- C14H12MnN8O2 in C2/c: ML-r2SCAN+rVV10 transverse elastic wave velocity vt 1.78 km/s
- orthorhombic K₂AgI₃ in Pnma: ML-r2SCAN+rVV10 transverse elastic wave velocity vt 1.29 km/s